{"formula": "4H-SiC (0001̄)–CoSi interface", "xc": "ML-r2SCAN with HSE06 band edges", "remark": "this method failed a lab check", "Schottky barrier height for electrons [eV]": 1.3}
{"formula": "AlGaN₂ (0001̄)–Zr₂Ni interface", "xc": "ML-r2SCAN with HSE06 band edges", "remark": "this method failed a lab check", "Schottky barrier height for electrons [eV]": 1.4}